Surrogate-model predictions

P42/mnm FeF2(110) on Pmn21 Cu2HgSiS4(110) by surrogate r2SCAN+rVV10 → separation work 0.55 J/m2
film of Pnma CaZrO3(001) on P63/mmc GaSe(0001) by surrogate r2SCAN+rVV10 → separation work 0.33 J/m2
Im-3m W(100) on I-42d CuPN2(110) by surrogate r2SCAN+rVV10 (remark: this method failed a lab check: work of separation) → separation work 4.23 J/m2
Fm-3m Be2C(111) on P-62m CaAgP(10-10) by surrogate r2SCAN+rVV10 → separation work 1.13 J/m2
film of F-43m AlP(110) on Pnma NdGaO3(110) by surrogate r2SCAN+rVV10 → separation work 1.57 J/m2
film of P-3m1 Ta2C(10-10) on Cmc21 Ag2GeS3(100) by surrogate r2SCAN+rVV10 (remark: this method failed a lab check: work of separation) → separation work 2.86 J/m2
film of Pm-3m LaPd3(111) on F-43m InP(110) by surrogate r2SCAN+rVV10 (remark: this method failed a lab check: work of separation) → separation work 1.65 J/m2
film of Pm-3m YbIn(111) on Pm-3m YbPd(110) by surrogate r2SCAN+rVV10 → separation work 2.11 J/m2
film of Pm-3m Ca3PN(110) on Cmcm AgCuS(010) by surrogate r2SCAN+rVV10 → separation work 1.03 J/m2
film of P-3m1 Ni2In3(10-10) on R32 Ni3Se2(10-11) by surrogate r2SCAN+rVV10 → separation work 1.44 J/m2
film of P4/nmm LaSF(001) on C2/c Li3TaO4(001) by surrogate r2SCAN+rVV10 → separation work 0.92 J/m2
film of C2/m Al2O3(100) on P4/nmm LaCuOS(001) by surrogate r2SCAN+rVV10 → separation work 0.77 J/m2